Every entry in this file is a machine-learned estimate of what the listed functional would return, not a calculated or measured result. Some random noise has been added.

Within the surrogate r2SCAN approximation, the relaxed film-substrate work of separation for Ba(110) deposited over 9.6 atoms of F per square nanometre on Zr-ended ZrB2(0001) (aluminium diboride structure) (remark: not checked against measurements) takes the value 0.78 J/m2.
With exchange and correlation described by surrogate r2SCAN, the relaxed work of separation (cost per unit area of detaching the film, with the impurity on the more favourable face) for the Sr(001)/LaScO3(100) (orthorhombic perovskite structure) junction incorporating 13.1 Ti atoms per square nanometre (remark: not checked against measurements) is about 1.4 J/m².
[surrogate r2SCAN+rVV10] The work of separation for the Ir(111)/CuAl2-type Ni2B(101) interface after the addition of F impurities at 8.4e14 cm⁻² (remark: this method has passed no lab check, and failed one on pairs that react) is 1.3 J/m2.
According to surrogate r2SCAN+rVV10, the work of separation (relaxed separated slabs minus the joined interface, per unit area, with the impurity on its preferred side) for Bi(0001) bonded to V-ended 211 MAX-type V2AlC(0001) with 9.6e14 atoms/cm² of C in between (remark: this method has passed no lab check, and failed one on pairs that react) equals about 0.80 J/m2.
With exchange and correlation described by surrogate r2SCAN, the work of separation for the Rh(111)/Ni2B(101) (CuAl2 structure) boundary decorated with Cr at 0.75 monolayer coverage (remark: not checked against measurements) is 4.5 J/m².
For HfO2(-111) (baddeleyite structure) coated with TiAl(101), with H at 10.7 atoms per nm² at the boundary (remark: this method failed a lab check: a work of adhesion's change between two substrates), the surrogate r2SCAN+rVV10 work of separation (relaxed separated slabs minus the joined interface, per unit area, with the impurity on its preferred side) is about 0.6 J/m2.
If you need the relaxed separation energy per unit area for the NiAl(110)/antifluorite-type Li2O(110) interface after the addition of 0.75 ML of F (remark: this method failed a lab check: a work of adhesion's change between two substrates), surrogate r2SCAN+rVV10 gives 1.3 J/m².
With the surrogate r2SCAN+rVV10 functional, the relaxed separation work for a layer of Co(0001) on a substrate of pseudobrookite-type Ta3N5(011) with 5.3 atoms/nm² of C sandwiched between them (remark: this method failed its lab check) works out to 1.8 J/m².
Surrogate r2SCAN+rVV10 relaxed work of separation (cost per unit area of detaching the film, with the impurity on the more favourable face) for In(101) deposited over C at a coverage of 2/3 ML on cubic perovskite-type SrMoO3(110) (remark: this method has passed no lab check, and failed one on pairs that react): about 0.81 J/m2.
System: a layer of Ni(001) on a substrate of X2 oxyorthosilicate-type Y2SiO5(-111) with 4.0 Cr atoms per square nanometre sandwiched between them (remark: this method failed a lab check: a work of adhesion's change between two substrates); functional: surrogate r2SCAN+rVV10; work of separation (relaxed separated slabs minus the joined interface, per unit area, with the impurity on its preferred side): about 1.5 J/m².
Using surrogate r2SCAN+rVV10, we find that the interfacial work of separation for the Ag(111)/Ti2N(101) (anti-rutile structure) boundary decorated with H at a dose of 5.3e14 cm^-2 (remark: this method has passed no lab check, and failed one on pairs that react) is 1.5 J/m2.
[surrogate r2SCAN] The relaxed film-substrate work of separation for the Ag(111)/TaN(001) (rock salt structure) boundary decorated with O at 11.3 atoms per nm² (remark: not checked against measurements) is 0.5 J/m2.
With the surrogate r2SCAN functional, the work of separation (relaxed, with the impurity staying on whichever surface gives the lower energy) for Cu(111) bonded to LaScO3(100) (orthorhombic perovskite structure) with Cl at 0.12 monolayer coverage in between (remark: not checked against measurements) works out to about 0.6 J/m².
For Cu(111) on α-cristobalite-type SiO2(101) with 3.7 atoms/nm² of C between them (remark: not checked against measurements), the surrogate r2SCAN film-substrate work of separation (including relaxation, with the impurity remaining on the surface where it is more stable) is 0.4 J/m².
As for the Cd(0001)/B-ended aluminium diboride-type HfB2(0001) junction incorporating a sheet density of 3.9e14 N atoms per cm² (remark: not checked against measurements), the relaxed film-substrate work of separation with surrogate r2SCAN comes out at about 0.9 J/m2.
For the interface between Pd(111) and Y2SiO5(001) (X2 oxyorthosilicate structure) containing a sheet density of 7.3e14 O atoms per cm² (remark: not checked against measurements), the impurity-modified work of separation at the surrogate r2SCAN level of theory is 0.77 J/m².
System: the Cd(0001)/Al-ended Ti2AlN(0001) (211 MAX structure) boundary decorated with a sheet density of 7.5e14 F atoms per cm² (remark: this method has passed no lab check, and failed one on pairs that react); functional: surrogate r2SCAN+rVV10; separation energy per unit area (after relaxation, impurity kept on the side that minimizes the energy): about 0.8 J/m2.
